Machine-learning estimates, not calculations

- P-62m TaN(11-20) on P63/mmc SrCuAs(10-10): ML-estimated r²SCAN+rVV10 (remark: this method failed a lab check: work of separation) interface separation energy 1.2 J/m²
- Zr2Ni(110)/PtTe(0001) interface: ML-estimated r²SCAN+rVV10 interface separation energy 2.4 J/m²
- copper gallium sulfide (110)/hafnium triselenide (001) interface: ML-estimated r²SCAN+rVV10 interface separation energy 0.4 J/m²
- I41/amd WB(001) on P212121 Rb2S5(001): ML-estimated r²SCAN+rVV10 (remark: this method failed a lab check: work of separation) interface separation energy 1.4 J/m²
- tin dioxide (101)/SrMg2Sb2(10-11) interface: ML-estimated r²SCAN+rVV10 interface separation energy 1.4 J/m²
- nickel diantimonide (101)/SrNiF6(11-20) interface: ML-estimated r²SCAN+rVV10 (remark: this method failed a lab check: work of separation) interface separation energy 1.4 J/m²
- antimony(0001)/palladium monogermanide (011) interface: ML-estimated r²SCAN+rVV10 interface separation energy 0.8 J/m²
- barium antimonate (10-11)/Sr3BiN(110) interface: ML-estimated r²SCAN+rVV10 interface separation energy 1.1 J/m²
- tantalum disilicide (0001)/Pt3Si(11-1) interface: ML-estimated r²SCAN+rVV10 interface separation energy 4.1 J/m²
- R-3m As(0001) on Pm-3m BaMoO3(110): ML-estimated r²SCAN+rVV10 interface separation energy 0.6 J/m²
- P6/mmm FeSn(0001) on P63/mmc Ti3AlC2(0001): ML-estimated r²SCAN+rVV10 interface separation energy 4.1 J/m²
- strontium metaniobate (101)/tungsten diselenide (0001) interface: ML-estimated r²SCAN+rVV10 interface separation energy 0.3 J/m²
- Hf5Si3(10-11)/beryllium(0001) interface: ML-estimated r²SCAN+rVV10 interface separation energy 2.9 J/m²
- yttrium monosilicide (001)/ErMg(100) interface: ML-estimated r²SCAN+rVV10 interface separation energy 2.1 J/m²
- YZn(110)/tantalum nitride (10-10) (P-6m2) interface: ML-estimated r²SCAN+rVV10 interface separation energy 2.6 J/m²
- tin dioxide (110)/tin selenide (010) (Cmcm) interface: ML-estimated r²SCAN+rVV10 interface separation energy 0.8 J/m²
- iridium oxide (110) covered by aluminum(001): ML-estimated r²SCAN+rVV10 (remark: this method has passed no lab check, and failed one on pairs that react) work of interfacial separation per unit area 3.9 J/m²
- Cu2CdGeTe4(001)/cubic strontium zirconate (110) interface: ML-estimated r²SCAN+rVV10 interface separation energy 0.7 J/m²
- P-3m1 Ti2O(10-10) on P4/mmm FeNi(001): ML-estimated r²SCAN+rVV10 interface separation energy 5.1 J/m²
- TbHg(111)/cobalt monosilicide (111) interface: ML-estimated r²SCAN+rVV10 interface separation energy 3.2 J/m²
- HoRh(110)/Zr5Al3C(10-10) interface: ML-estimated r²SCAN+rVV10 interface separation energy 3.1 J/m²
- Co(0001) on OsB2(110) (ruthenium diboride structure): ML-estimated r²SCAN+rVV10 (remark: this method has passed no lab check, and failed one on pairs that react) work of interfacial separation per unit area 3.9 J/m²
- NbPd3(101)/LiGa(111) interface: ML-estimated r²SCAN+rVV10 interface separation energy 2.7 J/m²
- YGe(010)/nickel titanate (0001) interface: ML-estimated r²SCAN+rVV10 (remark: this method failed a lab check: work of separation) interface separation energy 2.5 J/m²
- P-6m2 WN(10-10) on R-3m BaSiF6(11-20): ML-estimated r²SCAN+rVV10 (remark: this method failed a lab check: work of separation) interface separation energy 0.4 J/m²
- copper germanide (001)/bismuth triiodide (01-12) interface: ML-estimated r²SCAN+rVV10 (remark: this method failed a lab check: work of separation) interface separation energy 0.8 J/m²
- Ag3Sn(001)/BaPd(111) interface: ML-estimated r²SCAN+rVV10 interface separation energy 1.5 J/m²
- lanthanum monosulfide (100)/iron diphosphide (101) interface: ML-estimated r²SCAN+rVV10 (remark: this method failed a lab check: work of separation) interface separation energy 2.5 J/m²
- niobium arsenide (101)/Ba2ZnN2(101) interface: ML-estimated r²SCAN+rVV10 (remark: this method failed a lab check: work of separation) interface separation energy 0.9 J/m²
- Pm-3m VTc(100) on I41/amd Sn(100): ML-estimated r²SCAN+rVV10 interface separation energy 3.8 J/m²
- Pa-3 RuTe2(110) on Fm-3m SrO(100): ML-estimated r²SCAN+rVV10 interface separation energy 0.5 J/m²
- lanthanum scandate (001) covered by lanthanum(001): ML-estimated r²SCAN+rVV10 (remark: this method failed a lab check: a work of adhesion's change between two substrates) work of interfacial separation per unit area 1.4 J/m²